{"formula": "Ni2SbAs2P", "sg": "#29", "xc": "ML-r2SCAN", "estimated band gap [eV]": 0.0}
{"formula": "AgSbTeSe", "sg": "#8", "case": "(20-1) surface plane", "xc": "ML-r2SCAN+rVV10", "surface energy [J/m²]": 0.4}